1. ScAl3 (21-31) (No. 194): ML-r2SCAN E_vac − E_F 4.1 eV
2. NpO2(CO3) (No. 143), (11-20) slab, from the bulk band edges: ML-HSE06 E_vac − E_VBM 8.8 eV
3. Au (111) bonded to fluorite-structured ThO2 (111): ML-r²SCAN+rVV10 with HSE06 band edges Φ_Bn 3.4 eV
4. amorphous SiO2/HfO2 with an oxide layer of 50% Eu and 50% Rb: ML-r2SCAN (remark: a learned potential made the glass; this method failed a lab check; the HfO2 is largely crystalline) Vth change -1.30 V